B16SbAs8P7 (I-4), neutral vacant P site, P-rich growth conditions by ML-r2SCAN meta-GGA → energy of formation 4.8 eV
amorphous Si0.49Al0.31Y0.12Ba0.08O1.39N0.21 by ML-r2SCAN with HSE06's shift (remark: a learned potential made the glass; this method failed a lab check) → estimated optical gap E_opt from Tauc extrapolation 5.6 eV
MoSi2(001)/CaPtF6(01-12) stack by ML-r2SCAN+rVV10 with HSE06 band edges (remark: this method failed a lab check) → ΦBn 1.2 eV
film of Au(001) on V-terminated V2AlC(0001) by ML-r2SCAN+rVV10 (remark: this method failed a lab check) → reversible work per unit area to separate the interface into two free surfaces 4.3 J/m^2